Rough figures, taken from calculations and perturbed at random

monoclinic HfO2, interstitial F and the Ca_Hf substitutional defect on neighbouring sites
functional: approximate HSE06
remark: Ca_Hf–F_i can rearrange into a lower defect; F_i can rearrange into a lower defect
binding energy for E_F pinned at mid-gap: 0.02 eV